SnO(001) (litharge type)–Pd(111) interface / ML-r2SCAN+rVV10 with HSE06 band edges / n-SBH -0.07 eV
Ta4Ni2O in Fd-3m, (111) surface / ML-DFT (r2SCAN) / Ead of H using r²SCAN -1.13 eV
MgSO4 in Cmcm, Nd on Mg's site / ML-r2SCAN with HSE06 band edges (remark: further charges may be stable; 4f levels left out) / charge-state transition level (0/1-) referenced to the VBM 5.38 eV
a-Hf–Al–O–N (27.1 at.% Hf, 10.5 at.% Al, 47.4 at.% O and 15 at.% N) / ML-DFT (r2SCAN) (remark: a learned potential made the glass) / static dielectric constant ε0 18.7
monoclinic Bi2YK3Te6 in C2/m / ML-r2SCAN+rVV10 / effective mass of electrons 0.46 m_e
Ga6GeAs4Se5 in C2, (110) surface / ML-r2SCAN+rVV10 / surface energy σ 0.70 J/m^2
amorphous Nb82P11Mo2B5 / ML-DFT (r2SCAN) (remark: a learned potential made the glass; the modulus is about 15% above a fully relaxed glass's) / Young's modulus E 140 GPa
(001) orthorhombic InPt2Ge surface in Pmmn / ML-DFT (r2SCAN) / Ead of C using r²SCAN 4.21 eV